Formula & Symmetry & Method & Result \\
\hline
monoclinic In$_{2}$P$_{2}$O$_{7}$ & P2$_{1}$/c & ML-r²SCAN & Young's modulus 54 GPa \\
cubic PdAsS & P2$_{1}$3 & ML-r²SCAN & vibrational free energy (298 K) -11 meV/atom \\